Surrogate-model predictions:

formula; space group; functional; upper limit of the phonon spectrum [cm-1]
Hg3Mg9Te8Cl8; I2_13; ML-r²SCAN+rVV10; 340